Crystal; Theory; Remark; Static dielectric constant
a-Ge₂₅Ga₉Te₂₄Se₄₂; ML-r2SCAN; a learned potential made the glass; 15
amorphous Ta74W23Si3 oxide; ML-r2SCAN; a learned potential made the glass; 16
amorphous Ta55Ga45 oxide; ML-r2SCAN; a learned potential made the glass; 14
a-B₅₀N₄₇H₃ (2.889 g/cc); ML-r2SCAN; a learned potential made the glass; 8
amorphous 36.1Lu₂O₃–18.5Al₂O₃–31.9HfO₂–13.4Sc₂O₃ (mol%); ML-r2SCAN; a learned potential made the glass; 15
amorphous Zn51In38Sn7P4 oxide; ML-r2SCAN; a learned potential made the glass; 14
amorphous 72.8SiO₂–15.6B₂O₃–11.6CaO (mol%); ML-r2SCAN; a learned potential made the glass; 4.6
a-Si₄₅C₄₄N₁₁ (2.467 g/cc); ML-r2SCAN; a learned potential made the glass; 11
amorphous Si27Ge31S42; ML-r2SCAN; a learned potential made the glass; 11
amorphous 75MgO–25Y₂O₃ (mol%); ML-r2SCAN; a learned potential made the glass; 14
amorphous 36.8In₂O₃–52.9SiO₂–10.3Ta₂O₅ (mol%); ML-r2SCAN; a learned potential made the glass; 11
amorphous 69.1TiO₂–22SrO–4.7P₂O₅–4.2GeO₂ (mol%); ML-r2SCAN; a learned potential made the glass; 19
a-S₄₃Sb₅₇; ML-r2SCAN; a learned potential made the glass; 30
amorphous 56.2Al₂O₃–23.4SiO₂–20.3CaO (mol%); ML-r2SCAN; a learned potential made the glass; 8
a-BO₁.₁₈₆N₀.₂₀₉; ML-r2SCAN; a learned potential made the glass; 3.8
amorphous N66Hf18H16 at 2.823 g/cm³; ML-r2SCAN; a learned potential made the glass; 16
amorphous Ti58H35Al7 at 2.330 g/cm³; ML-r2SCAN; a learned potential made the glass; 16
amorphous H40N30Si30 at 2.735 g/cm³; ML-r2SCAN; a learned potential made the glass; 8
a-Zr₀.₄₂Al₀.₃₂Hf₀.₁₉Y₀.₀₇O₁.₃₅₈N₀.₂₉₈; ML-r2SCAN; a learned potential made the glass; 19
amorphous Ni68Ca32 oxynitride with 62% N; ML-r2SCAN; a learned potential made the glass; 15
a-Hf₀.₆₅Sc₀.₃₅O₁.₅₆₄N₀.₁₇₄; ML-r2SCAN; a learned potential made the glass; 21
amorphous Ti64Al36 oxide; ML-r2SCAN; a learned potential made the glass; 21
amorphous 80P₂O₅–20La₂O₃ (mol%); ML-r2SCAN; a learned potential made the glass; 7.2
amorphous Si32Ge10Te58; ML-r2SCAN; a learned potential made the glass; 12
a-Si₇₉N₇H₁₄ (2.283 g/cc); ML-r2SCAN; a learned potential made the glass; 15
amorphous 63SiO₂–28.3SnO₂–8.7Nb₂O₅ (mol%); ML-r2SCAN; a learned potential made the glass; 7.1
a-Sn₀.₅₆Si₀.₄₄O₀.₈N₀.₈; ML-r2SCAN; a learned potential made the glass; 16
a-Ge₂₂In₁₆Te₅₂Se₁₀; ML-r2SCAN; a learned potential made the glass; 24
a-W₃₇Ga₁₅Se₄₈; ML-r2SCAN; a learned potential made the glass; 15
amorphous Si58La20Al16Co6 oxide; ML-r2SCAN; a learned potential made the glass; 8
amorphous 76.5GeO₂–23.5Nb₂O₅ (mol%); ML-r2SCAN; a learned potential made the glass; 10
amorphous Ti63Ta21Nb16 oxide; ML-r2SCAN; a learned potential made the glass; 27